Surrogate-model predictions

ML-estimated r2SCAN+rVV10 gives Nb₃Al₂C(100) on a disilicon dinitride oxide (110) substrate (remark: this method failed a lab check: work of separation) an interfacial work of separation of 2.75 J/m^2. ML-estimated r2SCAN+rVV10 predicts that BaMoO₃(100) on a thorium dioxide (110) substrate (remark: this method failed a lab check: work of separation) has an interfacial work of separation of 1.74 J/m^2. ML-estimated r2SCAN+rVV10 gives I-42d CuPN2(101) on I-42m Cu2CdGeTe4(001) an interfacial work of separation of 1.55 J/m^2. ML-estimated r2SCAN+rVV10 predicts that hafnium dodecaboride (100) on a 4H silicon carbide (112̄0) substrate (remark: this method failed a lab check: work of separation) has an interfacial work of separation of 3.88 J/m^2. ML-estimated r2SCAN+rVV10 predicts that niobium phosphide (001) on a MgAl₂C₂(101̄1) substrate (remark: this method failed a lab check: work of separation) has an interfacial work of separation of 3.05 J/m^2. ML-estimated r2SCAN+rVV10 gives thorium monoselenide (100) on a tin dioxide (100) substrate (remark: this method failed a lab check: work of separation) an interfacial work of separation of 3.06 J/m^2. ML-estimated r2SCAN+rVV10 predicts that Pm-3n Nb3Ge(100) on Pnma ZrPtGe(101) has an interfacial work of separation of 3.72 J/m^2. ML-estimated r2SCAN+rVV10 predicts that Co(0001) on MoO2(010) (tugarinovite structure) (remark: this method has passed no lab check, and failed one on pairs that react) has an interfacial work of separation of 2 J/m^2. ML-estimated r2SCAN+rVV10 gives Pm-3m AuZn(111) on Cmcm Nb2B3(111) an interfacial work of separation of 2.6 J/m^2. ML-estimated r2SCAN+rVV10 predicts that an AgMg(110)/B-terminated magnesium diboride (0001) stack (remark: this method has passed no lab check, and failed one on pairs that react) has an interfacial work of separation of 3.33 J/m^2. ML-estimated r2SCAN+rVV10 predicts that ditungsten boride (001) on a Co₂AlSi₂(011̄1) substrate has an interfacial work of separation of 4.87 J/m^2. ML-estimated r2SCAN+rVV10 predicts that MnIr(110) on a CaCd₂As₂(0001) substrate (remark: this method failed a lab check: work of separation) has an interfacial work of separation of 2.14 J/m^2. ML-estimated r2SCAN+rVV10 predicts that NiSi₃P₄(100) on an indium disilicate (110) substrate has an interfacial work of separation of 0.7 J/m^2. ML-estimated r2SCAN+rVV10 gives a nickel monoaluminide (110)/beryllium oxide (101̄0) stack (remark: this method failed a lab check: a work of adhesion's change between two substrates) an interfacial work of separation of 0.74 J/m^2. ML-estimated r2SCAN+rVV10 predicts that I-42d ZnSnP2(110) on Fm-3m ScN(100) has an interfacial work of separation of 0.69 J/m^2. ML-estimated r2SCAN+rVV10 gives CoPt(100) on an iron platinum (101) substrate an interfacial work of separation of 3.89 J/m^2. ML-estimated r2SCAN+rVV10 predicts that Zr₂Ni(110) on a bcc tungsten(100) substrate has an interfacial work of separation of 5.32 J/m^2. ML-estimated r2SCAN+rVV10 gives Ru₅Si₃(010) on a lanthanum oxyfluoride (101) substrate (remark: this method failed a lab check: work of separation) an interfacial work of separation of 1.19 J/m^2. ML-estimated r2SCAN+rVV10 gives YbPd(111) on a ZrMo₂(111) substrate an interfacial work of separation of 3.65 J/m^2. ML-estimated r2SCAN+rVV10 gives bismuth ruthenate (110) on a cubic cadmium sulfide (110) substrate (remark: this method failed a lab check: work of separation) an interfacial work of separation of 0.99 J/m^2. ML-estimated r2SCAN+rVV10 predicts that V₃B₄(001) on a SrMg₂N₂(0001) substrate (remark: this method failed a lab check: work of separation) has an interfacial work of separation of 2.69 J/m^2. ML-estimated r2SCAN+rVV10 predicts that Pm-3m CoGa(110) on Cmcm YGe3(010) has an interfacial work of separation of 2.83 J/m^2. ML-estimated r2SCAN+rVV10 predicts that Co(0001) on HfO2(100) (polar orthorhombic hafnia structure) (remark: this method failed a lab check: a work of adhesion's change between two substrates) has an interfacial work of separation of 1.44 J/m^2. ML-estimated r2SCAN+rVV10 predicts that Pm-3m ZrRu(100) on I-42d AgAlTe2(110) (remark: this method failed a lab check: work of separation) has an interfacial work of separation of 2.68 J/m^2.